{"compound": "CaCuP4O12", "space_group": "C2/c", "system": "at 300 K", "method": "ML-r²SCAN+U", "4ph percentage of the scattering rate of heat-carrying modes": 26.3}
{"compound": "BaSrCa2Sb2O", "space_group": "I4mm", "system": "300 K", "method": "ML-r²SCAN+rVV10", "4ph percentage of the scattering rate of heat-carrying modes": 8.6}
{"compound": "barium holmium niobium oxide Ba5HoNbO9", "space_group": "P-1", "system": "300 K", "method": "ML-r2SCAN", "4ph percentage of the scattering rate of heat-carrying modes": 12.8}
{"compound": "BaY2Si2O7F2", "space_group": "P-1", "system": "at 300 K", "method": "ML-r2SCAN", "4ph percentage of the scattering rate of heat-carrying modes": 5.9}
{"compound": "thallium gadolinium sulfide TlGdS2", "space_group": "R-3m", "system": "300 K", "method": "ML-r²SCAN+rVV10", "4ph percentage of the scattering rate of heat-carrying modes": 22.4}
{"compound": "titanium selenide Ti2Se9", "space_group": "C2/c", "system": "300 K", "method": "ML-r²SCAN+rVV10", "4ph percentage of the scattering rate of heat-carrying modes": 10.9}
{"compound": "K2VCoP2O9", "space_group": "P-1", "system": "300 K", "method": "ML-r²SCAN+U", "4ph percentage of the scattering rate of heat-carrying modes": 17.4}
{"compound": "LuWO4Br", "space_group": "P-1", "system": "at 300 K", "method": "ML-r2SCAN", "4ph percentage of the scattering rate of heat-carrying modes": 20.8}
{"compound": "Li3Mg2ZnSbP2", "space_group": "F-43m", "system": "300 K", "method": "ML-r²SCAN+rVV10", "4ph percentage of the scattering rate of heat-carrying modes": 8.7}
{"compound": "YBiFe2O6", "space_group": "R3", "system": "at 300 K", "method": "ML-r²SCAN+U", "4ph percentage of the scattering rate of heat-carrying modes": 7.8}
{"compound": "orthorhombic dicalcium germanide", "system": "300 K", "method": "ML-r2SCAN", "4ph percentage of the scattering rate of heat-carrying modes": 9.7}
{"compound": "Zn2Si2As3P", "space_group": "C2", "system": "300 K", "method": "ML-r2SCAN", "4ph percentage of the scattering rate of heat-carrying modes": 7.3}
{"compound": "Ca3PF3", "space_group": "Pm-3m", "system": "300 K", "method": "ML-r2SCAN", "4ph percentage of the scattering rate of heat-carrying modes": 17.9}
{"compound": "gold gallium chromium sulfide AuGaCr4S8", "space_group": "P-1", "system": "300 K", "method": "ML-r2SCAN", "4ph percentage of the scattering rate of heat-carrying modes": 11.0}
{"compound": "SrAsF5", "space_group": "P-1", "system": "300 K", "method": "ML-r2SCAN", "4ph percentage of the scattering rate of heat-carrying modes": 20.3}
{"compound": "RaZn2(PO4)2", "space_group": "P-1", "system": "300 K", "method": "ML-r2SCAN", "4ph percentage of the scattering rate of heat-carrying modes": 22.8}